Within ML-r2SCAN with HSE06 band edges, a vacant oxygen site (VO) in Ba5Ru2O10 [P63/mmc] (defect formation energy minimized over growth conditions) (remark: further charges may be stable) is found to have a formation energy with Fermi level in mid gap of 0.63 eV.
Within ML-r²SCAN, the a-SiO2/a-HfO2 interface with Ce–Ga oxide interlayer (cation ratio 75:25) (remark: a learned potential made the glass; this method failed a lab check; the HfO2 is largely crystalline) is found to have a threshold shift of -0.407 V.
Within ML-r2SCAN+rVV10, amorphous Fe72Sc17Ti11 oxide (remark: a learned potential made the glass) is found to have a formation energy of -2.56 eV/atom.
Within ML-r2SCAN+rVV10, the (1-20) facet of La14InH21WN24 [P-1] is found to have an ionization energy of 3.59 eV.
B on In's site in InBS3 [Cmc21] (in the growth that favours it most) was studied in ML-r2SCAN+rVV10 with HSE06 band edges (remark: further charges may be stable), where its formation energy with Fermi level in mid gap equals 1.09 eV.
Within ML-r2SCAN+rVV10, R-3 ZnGeO3(0001) on Pm-3m ScF3(100) (remark: this method failed a lab check) is found to have a work of separation of 0.67 J/m².
Within ML-HSE06, a vacant tellurium site (VTe) in KNaTe [P4/nmm] (remark: further charges may be stable) is found to have a transition level above valence band (+1/0) of 2.10 eV.
Within ML-PBEsol, Na2TiN2 [Ibam] is found to have a shear modulus of 30.6 GPa.
Within ML-r2SCAN+rVV10, the Ag2MoO4 (111)/BeO (0001)A interface (remark: this method failed a lab check) is found to have a work of separation of 1.50 J/m².
Within ML-r²SCAN, Sr3La3Zn4Pt4Au4 [Pmm2] is found to have an estimated band gap of 0.00 eV.
6H-SiC (000-1) with a WGe2 overlayer was studied in ML-r2SCAN with HSE06 band edges (remark: this method failed a lab check), where its electron barrier equals 1.45 eV.
6H-SiC (000-1) with a PdSb overlayer was studied in ML-r2SCAN with HSE06 band edges (remark: this method failed a lab check), where its electron barrier equals 1.11 eV.
Within ML-r2SCAN+rVV10, amorphous Si0.58Al0.33Na0.09O1.7 (remark: a learned potential made the glass) is found to have a density of 2.41 g/cm³.
Within ML-HSE06, Ga2TeSeS [Cc] is found to have an electronic permittivity of 6.75.
Within ML-r2SCAN+rVV10 with HSE06 band edges, a film of TlF (100) on AgScSe2 (10-12) is found to have a valence offset (film less substrate) of -1.50 eV.
the a-SiO2/a-HfO2 interface with Yb–Mo oxide interlayer (cation ratio 75:25) was studied in ML-r²SCAN (remark: a learned potential made the glass; this method failed a lab check; the HfO2 is largely crystalline), where its threshold shift equals -0.145 V.